MgBeSnGeO6 (space group P-3) | ML-DFT-r2SCAN | formation energy -2.25 eV per atom
HfTiTa4O8N4 (space group Pc) | ML-DFT-HSE06 | formation energy -2.45 eV per atom
Zn₂AlSbN₄ (space group #7) | ML-r²SCAN+rVV10 | formation energy -0.47 eV per atom
Pr3Ga4 (space group R-3) | ML-DFT-r2SCAN | formation energy -0.65 eV per atom
AsTe₂ (space group #12) | ML-r²SCAN+rVV10 | formation energy 0.06 eV per atom
NdYTl2F12 (space group P42/nmc) | ML-r²SCAN+U | formation energy -3.21 eV per atom
K₄MnAs₂S₈ (space group #4) | ML-r²SCAN+rVV10 | formation energy -0.94 eV per atom
Mg₃PtSr₄I₁₈ (space group #143) | ML-DFT-HSE06 | formation energy -1.30 eV per atom